Surrogate-model predictions

With ML-predicted HSE06, we obtain for a complex of substitutional Fe on the Ga sublattice and a Si atom occupying a Ga site in monoclinic Ga2O3 a fixed-charge binding energy for Fe_Ga(+1) + Si_Ga(+1) → Fe_Ga–Si_Ga(+2) of -0.23 eV.
Calculations on Nb substituting for Sr and the Ta_Sr substitutional defect on neighbouring sites in tetragonal SrTiO3 with surrogate HSE06 yield a pair binding energy for a Fermi level at mid-gap of -0.13 eV.
With ML-predicted HSE06, we obtain for germanium replacing a zirconium atom beside a bromine atom occupying an oxygen site in Hf0.5Zr0.5O2 in hafnia's polar orthorhombic form, with Hf and Zr in alternate (001) planes a binding energy (positive if they attract) (Br_O(+1) + Ge_Zr(0) → Br_O–Ge_Zr(+1)) of 1.03 eV.
Calculations on a complex of Te occupying one Si site and the Cu_i defect at nearest-neighbour separation in diamond cubic Si with surrogate HSE06 yield a reaction energy gain for Te_Si(+2) + Cu_i(+1) → Te_Si–Cu_i(+3) of -0.7 eV.
Calculations on Sr substituting for Sn beside Ga in place of one Sn atom in rutile SnO2 with ML-predicted HSE06 yield a reaction energy gain for Ga_Sn(-1) + Sr_Sn(-2) → Ga_Sn–Sr_Sn(-3) of -0.6 eV.
Calculations on In on the Ga site paired with a Sb atom occupying a Ga site in zinc-blende GaP in F-43m with surrogate HSE06 yield a stabilization energy of the pair in In_Ga(0) + Sb_Ga(+2) → In_Ga–Sb_Ga(+2) of 0.01 eV.
Calculations on Sn on Ga's site next to interstitial N in wurtzite GaN with ML-predicted HSE06 yield an energy lowering upon pairing, Sn_Ga(+1) + N_i(-1) → Sn_Ga–N_i(0) of 0.68 eV.
Calculations on F on O's site next to S on O's site in bixbyite In2O3 with ML-estimated HSE06 yield a fixed-charge binding energy (q = +1) of 0.17 eV.
Calculations on O occupying one As site as a nearest neighbour of the O-on-As substitution in ZB GaAs with ML-HSE06 yield a binding energy with pair and constituents neutral of 1.29 eV.
Calculations on the N interstitial and F occupying one C site side by side in C in Fd-3m with estimated HSE06 yield a binding energy (positive if they attract) (F_C(0) + N_i(0) → F_C–N_i(0)) of 5.72 eV.
With surrogate HSE06, we obtain for an extra, interstitial Fe atom paired with interstitial O in baddeleyite (ZrO2) a binding energy for Fe_i(+1) + O_i(-2) → Fe_i–O_i(-1) of 0.72 eV.
With surrogate HSE06, we obtain for the Cd-on-Ge substitution directly beside substitutional Ta on the Ge site in quartz-type GeO2 a neutral complex dissociation energy of 4.44 eV.
With ML-predicted HSE06, we obtain for one Mg atom in place of a host B atom in the first coordination shell of Ca substituting for B in h-BN in P63/mmc a binding energy (positive if they attract) (Ca_B(0) + Mg_B(-1) → Ca_B–Mg_B(-1)) of 1.28 eV.
Calculations on P occupying one Hf site directly beside the C-on-O substitution in monoclinic HfO2 with estimated HSE06 yield a binding energy (Fermi level at the host's own trapped hole's level) of 0.36 eV.
Calculations on the first-neighbour pair formed by the Na-on-Al substitution and the Fe_Al substitutional defect in α-Al2O3 with estimated HSE06 yield a stabilization energy of the pair in Fe_Al(+1) + Na_Al(+1) → Fe_Al–Na_Al(+2) of 0.53 eV.
With surrogate HSE06, we obtain for Na substituting for Ga directly beside the H interstitial in InGaZnO4 in P2/m (an ordered alloy) a binding energy for E_F pinned at the conduction band's bottom of 1.34 eV.
Calculations on the nearest-neighbour pair of an extra H atom between lattice sites and the K interstitial in α-quartz SiO2 in P3221 with ML-estimated HSE06 yield a binding energy evaluated at mid-gap of -0.63 eV.
With surrogate HSE06, we obtain for a Ni_i interstitial beside Si in place of one B atom in cubic BAs in F-43m a binding energy (positive if they attract) (Si_B(+1) + Ni_i(0) → Si_B–Ni_i(+1)) of -0.02 eV.
Calculations on the V_N defect next to the Be-on-Si substitution in β-Si3N4 with ML-HSE06 yield a stabilization energy of the pair in Be_Si(-1) + v_N(+3) → Be_Si–v_N(+2) of 3.2 eV.
With estimated HSE06, we obtain for Ta on W's site next to Y on W's site in 2H-WS2 a binding energy of the complex formed via Ta_W(-1) + Y_W(-1) → Ta_W–Y_W(-2) of -0.55 eV.
Calculations on the W_Ga substitutional defect adjacent to the Cu interstitial in CuAu-type InGaAs2 (an ordered alloy) with ML-HSE06 yield a charge-conserving binding energy for W_Ga(+1) + Cu_i(+1) → W_Ga–Cu_i(+2) of -0.12 eV.
Calculations on substitutional Ti on the Ga sublattice paired with an extra, interstitial Fe atom in zinc-blende GaSb with surrogate HSE06 yield a binding energy (positive if they attract) (Fermi level at the valence band's top) of -0.15 eV.
With ML-predicted HSE06, we obtain for Mg on the Si sublattice and N substituting for O on neighbouring sites in hafnon, HfSiO4 an energy lowering upon pairing, Mg_Si(0) + N_O(+5) → Mg_Si–N_O(+5) of 4.05 eV.
Calculations on substitutional C complexed with interstitial vanadium in Ge-I with ML-HSE06 yield an association energy for C_Ge (q = 0) + vanadium_i (q = +1) -> (C_Ge-vanadium_i) (q = +1) (positive means attraction) of 0.26 eV.